Compound & Functional & Remark & Work of separation [J/m²] \\
\hline
bilayer NbRuS4 & ML-r²SCAN+rVV10 & this method failed a lab check & 0.373 \\
NiTe (2L) & ML-r²SCAN+rVV10 & this method failed a lab check & 0.607 \\
AuLiCl$_4$ (2L) & ML-r²SCAN+rVV10 & this method failed a lab check & 0.213 \\
BiSCl (2L) & ML-r²SCAN+rVV10 & this method failed a lab check & 0.274 \\
CuInP$_2$Te$_6$ (2L) & ML-r²SCAN+rVV10 & this method failed a lab check & 0.296 \\
Cd$_3$Si$_4$O$_{10}$(OH)$_2$ (2L) & ML-r²SCAN+rVV10 & this method failed a lab check & 0.309 \\
bilayer Ti2SbSe2 & ML-r²SCAN+rVV10 & this method failed a lab check & 0.391 \\
bilayer ZrSeS & ML-r²SCAN+rVV10 & this method failed a lab check & 0.278 \\